ML-r²SCAN shifted to the HSE06 gap predicts that KInMo2O8 (space group P-3m1) has a Abbe number of 32.3. ML-r²SCAN+U shifted to the HSE06 gap gives Ca14NiCoO16 (space group Pmmm) a Abbe number of 40.8. ML-r²SCAN shifted to the HSE06 gap gives Sr2NbN3 (space group C2/c, monoclinic) a Abbe number of 12.9. ML-r²SCAN shifted to the HSE06 gap predicts that CsRbTa2Te2O12 (space group P6_322, hexagonal) has a Abbe number of 33.6. ML-r²SCAN+rVV10 shifted to the HSE06 gap predicts that Na2HfBr5F (space group I4mm, tetragonal) has a Abbe number of 24.1. ML-r²SCAN+U shifted to the HSE06 gap predicts that Rb3Ba2Ni9F25 (space group P-1, triclinic) has a Abbe number of 73. ML-r²SCAN shifted to the HSE06 gap predicts that In2IrO5 (space group C2/m) has a Abbe number of 9.3. ML-r²SCAN+rVV10 shifted to the HSE06 gap gives CaBiTe11Cl7 (space group C2/m, monoclinic) a Abbe number of 4.82. ML-r²SCAN+U+rVV10 shifted to the HSE06 gap gives V2OF7 (space group Cm, monoclinic) a Abbe number of 26.4. ML-r²SCAN+rVV10 shifted to the HSE06 gap gives NaH20C17S2NO12 (space group P2_1/c, monoclinic) a Abbe number of 16.3. ML-r²SCAN+rVV10 shifted to the HSE06 gap gives C6H4CrErNO6 (space group P212121) a Abbe number of 18.8. ML-r²SCAN+rVV10 shifted to the HSE06 gap gives C16Tl20Cl6F6O2Re (space group P-1, triclinic) a Abbe number of 9.2. ML-r²SCAN+rVV10 shifted to the HSE06 gap predicts that Sn10H14N2O6S2 (space group P2_1/c, monoclinic) has a Abbe number of 8.4. ML-r²SCAN shifted to the HSE06 gap gives LaY2TiSbO9 (space group P-1) a Abbe number of 35.0. ML-r²SCAN shifted to the HSE06 gap gives CaLaCuInO5 (space group Cm, monoclinic) a Abbe number of 13.4. ML-r²SCAN+U shifted to the HSE06 gap predicts that SrBi2CaO2(PO4)2 (space group P2_1/c, monoclinic) has a Abbe number of 30.9. ML-r²SCAN shifted to the HSE06 gap gives AcScO3 (space group Imma) a Abbe number of 41.7. ML-r²SCAN shifted to the HSE06 gap predicts that K2Mn(SeO4)2 (space group P-1, triclinic) has a Abbe number of 45.4. ML-r²SCAN shifted to the HSE06 gap predicts that Nd3AsO7 (space group Cmcm, orthorhombic) has a Abbe number of 39.2. ML-r²SCAN+U shifted to the HSE06 gap gives BaSr3U2S6O24 (space group P-3m1, trigonal) a Abbe number of 49.1. ML-r²SCAN shifted to the HSE06 gap predicts that BiMgTe2Br (space group C2/m, monoclinic) has a Abbe number of 5.24. ML-r²SCAN shifted to the HSE06 gap gives Ga7TcSi8O28 (space group P2) a Abbe number of 48.3. ML-r²SCAN+rVV10 shifted to the HSE06 gap predicts that Li2Sn(OH)6 (space group R-3, rhombohedral) has a Abbe number of 62.0. ML-r²SCAN+rVV10 shifted to the HSE06 gap predicts that Th3H6I2Cl4 (space group R-3m, rhombohedral) has a Abbe number of 18.7. ML-r²SCAN shifted to the HSE06 gap predicts that BiZrSbO6 (space group P-31c, trigonal) has a Abbe number of 23.1. ML-r²SCAN shifted to the HSE06 gap gives ZrTeS5 (space group C2/c, monoclinic) a Abbe number of 6.3. ML-r²SCAN+rVV10 shifted to the HSE06 gap predicts that PbGe3Cl8 (space group R-3m, rhombohedral) has a Abbe number of 18.1. ML-r²SCAN+rVV10 shifted to the HSE06 gap gives CsSr3Br7 (space group C2/m, monoclinic) a Abbe number of 36.3. ML-r²SCAN shifted to the HSE06 gap predicts that RbAsO3 (space group P2_12_12_1, orthorhombic) has a Abbe number of 51.1. ML-r²SCAN+U shifted to the HSE06 gap gives Y2MnPdF12 (space group Cmmm, orthorhombic) a Abbe number of 13.3. ML-r²SCAN shifted to the HSE06 gap gives Na2GeOS2 (space group Cmc21) a Abbe number of 22.2. ML-r²SCAN+rVV10 shifted to the HSE06 gap predicts that Sn2MoO7 (space group P21/c) has a Abbe number of 15.8.